Estimates, from a fitted model

For each compound: ML-estimated direct bandgap [electron volts]; ML-estimated band gap energy [eV]
InBiSr2Te5 = 1.29, 1.12
CdBeSi2As4 = 2.00, 1.85
CuTmBaSe3 = 2.18, 1.99
Y9ZnSn3Ag3S22 = 2.66, 2.24
Hg2Y3Li3Te8 = 1.28, 1.35
NaTi1.23Fe0.77O4 = 2.80, 2.02
Ag4KSe3 = 0.85, 0.89
Cd0.95Ni0.05O = 2.01, 2.43